Learned estimates of DFT results (not simulated directly):

According to ML-DFT (r2SCAN), AlAs2GaGeSi (#186) has an average lattice thermal conductivity κL at room temperature without isotope scattering (Boltzmann transport equation, r2SCAN) of 52 W/mK. According to ML-hybrid DFT (HSE06), a H interstitial (H_i) in barium molybdate (#88) (remark: further charges may be stable) has a transition level ε(1+/0) measured from the VBM of 4.10 eV. According to ML-DFT (r2SCAN), Ba2Ga3La (#69) has a modulus of elasticity in shear of 18.7 GPa. According to ML-r2SCAN on a learned potential's paths, Co vacancy migration in cobalt(II) oxide (#186) (ion charge: 2, path: the easiest) has a diffusion energy barrier of 0.85 eV. At the ML-hybrid DFT (HSE06) level, a Ga-on-Ti substitution (Ga_Ti) in potassium metatitanate (#63) (remark: further charges may be stable) shows an acceptor ionization energy (0/1-) of 1.44 eV. At the ML-r2SCAN+rVV10 level, a film of Sr (111) on rutile-type SiO2 (110) (remark: this method failed a lab check) shows an ideal work of separation of 1.78 J m-2. At the ML-r2SCAN with hybrid band edges level, a film of a-HfO2 on single-layer WSe2 (remark: a learned potential made the glass; this method failed a lab check) shows a conduction-edge offset (barrier for electrons) of 1.53 eV. At the ML-DFT (r2SCAN) level, P3SiTi2 (#115) shows a predicted bandgap of 0.00 eV.